According to ML-hybrid DFT (HSE06), In2Ga3CoSb6 [Pmn21] has an estimated Eg of 0.12 eV.
According to ML-r2SCAN+rVV10, glassy Al-Zr-Hf-Y-O-N (cation ratio Al:Zr:Hf:Y = 49:25:22:4, N/(N+O) = 0.46) (remark: a learned potential made the glass) has a ρ of 5.64 g/cm3.
At the ML-DFT (r2SCAN) level, the (101) surface of Y6Sb5Se [C2/m] shows a specific surface energy of 0.63 J m-2.
At the ML-DFT (r2SCAN) level, Y15In9SiW [I41/amd] shows an electron-phonon resistivity at 300 K of 180 μΩ cm.
According to ML-HSE06 with spin–orbit coupling, the GaSb0.375P0.625–Al0.875In0.125As heterointerface (substrate: GaSb(001)) (remark: this method failed a lab check) has a valence band offset ΔEv (positive if lower in the second layer) of 0.59 eV.
At the ML-r2SCAN+rVV10 level, the ML MoSi2N4/NiTe2 interface shows an unrelaxed work of separation W_sep of 0.29 J m-2.
According to ML-hybrid DFT (HSE06), CaTh2GeNb2O12 [C2/c] has an estimated Eg of 5.32 eV.
At the ML-DFT (r2SCAN) level, the (0001) surface of Li2AgIn4Rh5F30 [P-3] shows a specific surface energy of 0.53 J m-2.
According to ML-r2SCAN+rVV10, a HB3O5(1 0 -1) slab [P21] has an ionization energy of 8.04 eV.
At the ML-r2SCAN+rVV10 with HSE06 band edges level, cubic BaMoO3(100) on a tetragonal Ba2HfS4(001) substrate (remark: this method failed a lab check) shows a ΦBn of -0.23 eV.
At the ML model of a dielectric-dependent hybrid with spin–orbit coupling level, β-Al0.75Ga1.25O3/β-Al1.25Ga0.75O3 on β-Al1.25In0.5Ga0.25O3(010) (remark: this method failed a lab check) shows a valence band offset ΔEv (positive if lower in the second layer) of 0.10 eV.
At the ML-hybrid DFT (HSE06) level, Rb2LiVO4 [Fddd] shows an ε_inf of 2.65.
According to ML-DFT (r2SCAN), RbLaPd2 [Pmmn] has an estimated Eg of 0.00 eV.
According to ML-r2SCAN on a learned potential's paths, iron diffusion via vacancies in CsFeSe2 [C2/c] (ion charge: 1, path: the easiest) has an Em of 0.96 eV.
According to ML-DFT (r2SCAN), melt-quenched amorphous Ni–Ti–B (58 at.% Ni, 7 at.% Ti and 35 at.% B) (remark: a learned potential made the glass) has a ρ of 7.45 g/cm3.
According to ML-hybrid DFT (HSE06), BSb [P-6m2] has an estimated Eg of 1.02 eV.
At the ML-r2SCAN+rVV10 level, Hf5P2Te4 [R-3m] shows an ωp of 2.01 eV.
According to ML-r2SCAN+rVV10, Ir(111) on Mo2C(101) (ζ-Fe2N structure) (remark: this method failed a lab check) has a work of separation of 4.45 J m-2.
At the ML-r2SCAN with HSE06 band edges level, Si on Al's site in Al4C3 [R-3m] (in the growth that favours it most) (remark: further charges may be stable) shows a formation energy ΔEf with the Fermi level at the center of the bandgap of -0.07 eV.
At the ML-DFT (r2SCAN) level, YAm2Ag3O6 [P1] (remark: without LO-TO splitting) shows a maximum zone-center phonon frequency (no LO-TO splitting) of 570 1/cm.
According to ML-DFT (r2SCAN), a PdAu2Zn6(3 1 -2) slab [C2/m] has a specific surface energy of 0.96 J m-2.
At the ML-DFT (r2SCAN) level, Ta2O [P-31m] shows an αV/3 at 300 K of 6.0 10⁻⁶/K.
At the ML-r2SCAN+rVV10 with HSE06 band edges level, cubic NbO(110) on an orthorhombic TaVO5(100) substrate (remark: this method failed a lab check) shows a ΦBn of 0.02 eV.
At the ML-DFT (r2SCAN) level, LiPdBi2 [P-3m1] shows an estimated Eg of 0.00 eV.